Estimates, from a fitted model

# ML-estimated Debye temperature [kelvin]; ML-estimated volume per atom [Å³]
Au1 Bi3 Ce5: 160 31
GdZn0.81Ga0.19: 230 24
Ge3 Pr1 Si1: 310 21
Ag1 N1 Sr1 (space group P-62m, hexagonal): 280 19.1
Ge1 Ir1 V1: 340 16.0
Cu1 Si1: 430 14.0
Ag2 Se4 Ta1 Tl1: 110 28
SnBr0.05Cl1.95: 170 27